Estimates for ideal, clean interfaces

cubic TbHg (110) with a hexagonal Cd (10-11) overlayer by surrogate r²SCAN+rVV10 -> ideal work of separation (W_sep) 1.75 J/m^2
CsCl-type PrCd (100) with a hexagonal Ta3AlC2 (0001) overlayer by surrogate r²SCAN+rVV10 -> ideal work of separation (W_sep) 2.97 J/m^2
orthorhombic BaCu2Se2 (001) with a tetragonal MoSi2 (101) overlayer by surrogate r²SCAN+rVV10 (remark: this method failed a lab check: work of separation) -> ideal work of separation (W_sep) 2.18 J/m^2
tetragonal LaCuOS (101) with a L12 NbIr3 (100) overlayer by surrogate r²SCAN+rVV10 (remark: this method failed a lab check: work of separation) -> ideal work of separation (W_sep) 2.39 J/m^2
Fm-3m ThSe(100) on F-43m BeSe(100) by surrogate r²SCAN+rVV10 (remark: this method failed a lab check: work of separation) -> ideal work of separation (W_sep) 0.72 J/m^2
CaCu5-type YCo5 (11-21) with a cubic AuZn (110) overlayer by surrogate r²SCAN+rVV10 -> ideal work of separation (W_sep) 3.07 J/m^2
Pmmn Ag3Sn(100) on Cmce Ga(111) by surrogate r²SCAN+rVV10 -> ideal work of separation (W_sep) 1.49 J/m^2
orthorhombic YGe3 (010) with a tetragonal Ni3P (100) overlayer by surrogate r²SCAN+rVV10 -> ideal work of separation (W_sep) 3.16 J/m^2
hexagonal TiB2 (10-11) with a TiSi2 (001) [Fddd] overlayer by surrogate r²SCAN+rVV10 -> ideal work of separation (W_sep) 3.49 J/m^2
cubic YMg (100) with a cubic LaSe (100) overlayer by surrogate r²SCAN+rVV10 -> ideal work of separation (W_sep) 1.16 J/m^2
tetragonal ZnGa2Se4 (100) with a fcc Pt (111) overlayer by surrogate r²SCAN+rVV10 (remark: this method failed a lab check: work of separation) -> ideal work of separation (W_sep) 1.56 J/m^2
Fddd TiGe2(010) on Fm-3m ThN(111) by surrogate r²SCAN+rVV10 -> ideal work of separation (W_sep) 2.67 J/m^2
AgMg (110) bonded to Al-terminated AlB2 (0001) (aluminium diboride structure) by surrogate r²SCAN+rVV10 (remark: this method has passed no lab check, and failed one on pairs that react) -> separation work 1.94 J/m^2
Ce (001) bonded to MoO2 (100) (tugarinovite structure) by surrogate r²SCAN+rVV10 (remark: this method has passed no lab check, and failed one on pairs that react) -> separation work 2.96 J/m^2
chalcopyrite MgGeAs2 (110) with a cubic NaBr (100) overlayer by surrogate r²SCAN+rVV10 -> ideal work of separation (W_sep) 0.29 J/m^2
hexagonal NbN (10-11) with a hexagonal Hf (0001) overlayer by surrogate r²SCAN+rVV10 -> ideal work of separation (W_sep) 4.19 J/m^2
cubic CuI (110) with a cubic GaSb (100) overlayer by surrogate r²SCAN+rVV10 -> ideal work of separation (W_sep) 0.2 J/m^2
P63/m Ti3Se4(11-20) on F-43m NiMnSb(111) by surrogate r²SCAN+rVV10 -> ideal work of separation (W_sep) 1.38 J/m^2
γ-Li3PO4 (101) with a cubic ScSb (100) overlayer by surrogate r²SCAN+rVV10 (remark: this method failed a lab check: work of separation) -> ideal work of separation (W_sep) 0.52 J/m^2
P4/mmm CuAu(001) on Fm-3m Al(100) by surrogate r²SCAN+rVV10 -> ideal work of separation (W_sep) 3.83 J/m^2
cubic Ir3Ge7 (100) with a cubic TiN (100) overlayer by surrogate r²SCAN+rVV10 -> ideal work of separation (W_sep) 1.44 J/m^2
orthorhombic Rb2PtS2 (011) with an orthorhombic CaTi2O4 (010) overlayer by surrogate r²SCAN+rVV10 (remark: this method failed a lab check: work of separation) -> ideal work of separation (W_sep) 0.91 J/m^2
rhombohedral InSe (0001) with a tetragonal YB4 (110) overlayer by surrogate r²SCAN+rVV10 (remark: this method failed a lab check: work of separation) -> ideal work of separation (W_sep) 1.03 J/m^2
cubic MgAu (100) with a tetragonal Hf2Si (101) overlayer by surrogate r²SCAN+rVV10 -> ideal work of separation (W_sep) 3.05 J/m^2
α-BiNbO4 (110) with an orthorhombic LiC (101) overlayer by surrogate r²SCAN+rVV10 -> ideal work of separation (W_sep) 0.8 J/m^2
rhombohedral Fe2O3 (10-11) with a tetragonal Nb5Si3 (100) overlayer by surrogate r²SCAN+rVV10 (remark: this method failed a lab check: work of separation) -> ideal work of separation (W_sep) 3.54 J/m^2
γ′-Cu3Al (001) with a TaN (11-20) [P-6m2] overlayer by surrogate r²SCAN+rVV10 -> ideal work of separation (W_sep) 3.29 J/m^2
Cmcm Fe3Al2Si4(001) on Fm-3m Pt(111) by surrogate r²SCAN+rVV10 -> ideal work of separation (W_sep) 4.76 J/m^2
NiAl (110) bonded to N-terminated Ti3AlN (001) (antiperovskite structure) by surrogate r²SCAN+rVV10 (remark: this method has passed no lab check, and failed one on pairs that react) -> separation work 2.69 J/m^2
C15 YRh2 (100) with a cubic TiRu (100) overlayer by surrogate r²SCAN+rVV10 -> ideal work of separation (W_sep) 4.27 J/m^2
Pm-3m KMgF3(110) on P63/mmc AgCoO2(10-10) by surrogate r²SCAN+rVV10 -> ideal work of separation (W_sep) 0.62 J/m^2
hexagonal Tb (0001) with a cubic TiC (100) overlayer by surrogate r²SCAN+rVV10 -> ideal work of separation (W_sep) 2.8 J/m^2